Estimates for ideal, clean interfaces

At the estimated r2SCAN+rVV10 level, Im-3m Ta (110) grown on Fm-3m InTe (111) shows a work of separation of 2.44 J/m².
According to estimated r2SCAN+rVV10, Pnma PtGe (011) grown on Fm-3m Al (100) has a work of separation of 2.14 J/m².
According to estimated r2SCAN+rVV10, Pm-3m YbHg(100) on I41/a SrWO4(101) (remark: this method failed a lab check: work of separation) has a work of separation of 1.19 J/m².
At the estimated r2SCAN+rVV10 level, P4/mbm V3B2 (100) grown on P42/mnm Ti2N (110) shows a work of separation of 4.77 J/m².
At the estimated r2SCAN+rVV10 level, P4/mbm YB4 (001) grown on Pm-3n W (100) shows a work of separation of 5.28 J/m².
According to estimated r2SCAN+rVV10, R-3m Bi4Se3(0001) on P-6m2 WC(10-11) has a work of separation of 2.06 J/m².
At the estimated r2SCAN+rVV10 level, P63/mmc Co(10-11) on P6/mmm TiB2(10-11) shows a work of separation of 4.22 J/m².
According to estimated r2SCAN+rVV10, P63mc ZnO(11-20) on R-3m B6O(01-12) has a work of separation of 3.21 J/m².
According to estimated r2SCAN+rVV10, R-3 CaPdF6 (01-12) grown on R-3m RbTmO2 (0001) has a work of separation of 0.87 J/m².
According to estimated r2SCAN+rVV10, the Ti-terminated TiB2 (0001) (aluminium diboride structure)/Na (110) interface (remark: this method has passed no lab check, and failed one on pairs that react) has a work of separation of 1.61 J/m².
At the estimated r2SCAN+rVV10 level, Imm2 Cu2SnTe3 (101) grown on R-3m Sb2Te3 (0001) (remark: this method failed a lab check: work of separation) shows a work of separation of 0.4 J/m².
According to estimated r2SCAN+rVV10, R-3 Mo3Te4 (10-11) grown on Pm-3m HoRh (110) has a work of separation of 1.87 J/m².